A fitted model's guesses for possibly hypothetical materials (not simulated directly):

According to ML-r2SCAN, CaScY$_2$ (Fm$\bar{3}$m) has a resistivity at 300 K of 100 μΩ cm.
At the ML model of a dielectric-dependent hybrid + spin-orbit coupling level, β-Ga$_{1.75}$In$_{0.25}$O$_3$/β-Ga$_{0.75}$Al$_{1.25}$O$_3$, (001) orientation, at the in-plane lattice constant of β-Ga$_2$O$_3$ (remark: this method failed a lab check) shows an electron barrier from the first layer into the second of 1.25 eV.
At the ML-r2SCAN+rVV10 level, Ba$_2$ZrZn (Amm2) shows a shear modulus of 9.6 GPa.
According to ML-HSE06 + spin-orbit coupling, Cd$_{0.6875}$Hg$_{0.3125}$S/ZnTe, (001) orientation, at the in-plane lattice constant of AlAs$_{0.3125}$Sb$_{0.6875}$ (remark: this method failed a lab check) has an electron barrier from the first layer into the second of 1.63 eV.
According to ML-r2SCAN+rVV10, VTePIBr$_2$ (P3m1) has a bulk modulus of 20.9 GPa.
According to ML-r2SCAN, the NaCaMgGaSi$_4$O$_{12}$ (100) surface (C2) has a surface energy of 1.36 J/m².
According to ML-r2SCAN, MnRuAl$_2$ (P4/mmm) has a shear modulus of 102 GPa.
At the ML-r2SCAN level, a film of YRh$_5$ on InAlAs$_2$ (001) shows an interface energy of -0.67 J/m².
According to ML-r2SCAN, the CuThNS (0001) surface (R$\bar{3}$m) has an ionization potential of 4.96 eV.
At the ML-HSE06, on the structure from r2SCAN+U level, Sc$_2$TiO$_5$ (C2/m) shows an electronic permittivity of 4.25.
At the ML-r2SCAN level, Sr$_2$MgZrO$_6$ (P312) shows a mean electron effective mass of 1.82 electron masses.
According to an ML model of an optimally tuned hybrid with spin-orbit coupling, ordered Mn$_2$Al$_3$In$_{1.5}$Ga$_{2.5}$S$_{10}$ (I422) has a predicted band gap of 1.67 eV.